monoclinic Ag$_3$BiCd$_2$O$_6$ (space group C2/m, No. 12), neutral Cd vacancy (V$_{\mathrm{Cd}}$), Cd-rich conditions
functional: ML-r²SCAN
E$_{form}$: 5.03 eV